Estimated by a model fitted to DFT

When a film of rhombohedral La$_{4}$Ti$_{3}$O$_{12}$(0001) on tetragonal BiOBr(001) is calculated with ML-r2SCAN+rVV10, the work of separation is 0.36 J/m². We ran ML-r2SCAN+rVV10 on a film of orthorhombic TiSi(001) on cubic YMg(100) and found that its work of separation is 2.47 J/m².